Output of a DFT surrogate for real and hypothetical materials (not first-principles results):

interface of In₀.₈₇₅Ga₀.₁₂₅As₀.₁₂₅P₀.₈₇₅ with InAsP (P content 56.25%), (110) orientation, at the in-plane lattice constant of InAs by ML-HSE06 with spin–orbit coupling (remark: this method failed a lab check) -> CBO (InAs₀.₄₃₇₅P₀.₅₆₂₅ − In₀.₈₇₅Ga₀.₁₂₅As₀.₁₂₅P₀.₈₇₅) 0.0 eV
Lu₂CoB₂ [P4/mbm, No. 127] by ML-r2SCAN meta-GGA -> modulus of rigidity 96 GPa
AlMoSbO6 [P-31c], Mo on Sb's site by ML-r2SCAN with HSE06 band edges (remark: further charges may be stable) -> (+/0) donor level above the valence band 1.1 eV
spinel MgIn₂S₄, aluminum on the magnesium site by ML-r2SCAN with HSE06 band edges (remark: further charges may be stable) -> (+/0) donor level above the valence band 2.7 eV
Y₅GeS₄ [I4/m, No. 87] by ML-r2SCAN meta-GGA -> electron-phonon resistivity at 300 K 22 uOhm cm
Cu(100) with a ZrGe(001) overlayer, lattice match 3 by ML-r2SCAN+rVV10 (remark: this method failed a lab check) -> W_sep 2.6 J/m²
EuICl [Pnma, No. 62] by ML-r2SCAN+rVV10 and HSE06 -> static dielectric constant ε0 10
Na(110) deposited on Nb₂O₅(100) by ML-r2SCAN+rVV10 (remark: this method failed a lab check) -> W_sep 1.3 J/m²
SnGeP [P4̄2₁m, No. 113] by ML-r2SCAN, quasi-harmonic to first order -> mean linear thermal expansion coefficient at 300 K from r2SCAN 7 ×10⁻⁶ K⁻¹
melt-quenched amorphous hafnium scandium oxynitride (Hf₀.₆₆Sc₀.₃₄O₁.₀₃₂N₀.₅₃₂) by ML-r2SCAN+rVV10 (remark: a learned potential made the glass) -> Young's modulus 156 GPa
WSe₂(0001) with a CoB(210) overlayer by ML-r2SCAN+rVV10 (remark: this method failed a lab check) -> W_sep 0.7 J/m²
Nb3V3MoO15 [P1] by ML-HSE06 hybrid DFT -> predicted bandgap energy 1.8 eV
TmYO3 [C2], (001) surface by ML-r2SCAN meta-GGA (remark: 4f levels left out) -> VBM depth below vacuum 4.8 eV
Ca₂VPN₄ [Pnma, No. 62], neutral nitrogen vacancy, N-rich chemical potentials by ML-r2SCAN meta-GGA -> ΔEf 2.9 eV
P2/c YTaO4(001) on R-3 CaSnO3(0001) by ML-r2SCAN+rVV10 with HSE06 band edges -> VBO (YTaO₄ − CaSnO₃) -1.3 eV
PbTe(110) grown on Si(111) by ML-r2SCAN+rVV10 with HSE06 band edges -> VBO (PbTe − Si) -0.2 eV
(151)-oriented BeTiCl₄ surface [Cmcm, No. 63], from the bulk band edges by ML-HSE06 hybrid DFT -> VBM depth below vacuum 6.3 eV
(010)-oriented Ag₂AlF₆ surface [C2/m, No. 12] by ML-r2SCAN meta-GGA -> work function 6.9 eV
Hf [P6₃/mmc, No. 194], isolated Ni impurity by ML-r2SCAN meta-GGA -> enthalpy of solution from the pure element 0.7 eV
TaMn₄Al₄Fe₃Mo₄ [Cm, No. 8] by ML-r2SCAN meta-GGA -> ΔHf -0.1 eV/atom
(303̄1)-oriented Ca₃S₂Se₂ surface [P6/mmm, No. 191] by an ML model of the study of adsorption in HSE06 (starting from r2SCAN's structures) -> adsorption energy E_ads of CO calculated with the HSE06 hybrid functional -0.4 eV
film of W₃Os on amorphous ZrO₂, with 2 O/nm² at the interface by ML-r2SCAN meta-GGA (remark: a learned potential made the glass) -> unrelaxed interfacial separation energy per unit area 3.4 J/m²
Sr2CoSbO6 [P-1] by ML-r2SCAN+U -> mh* 1.8 m_0
Mn₈PSi₇Co₁₆ [I2₁2₁2₁, No. 24], neutral cobalt vacancy, Co-rich chemical potentials by ML-r2SCAN meta-GGA -> ΔEf 0.9 eV